Machine-learning estimates, not calculations

formula, system, functional, migration barrier [eV]
fluorite-type CaF2, "Hf(i) migration, q=+4", ML-estimated r2SCAN meta-GGA, 3.1
bixbyite Y2O3, "Va(O)-mediated S(O) diffusion, q=+2", surrogate HSE06 hybrid DFT, 1.9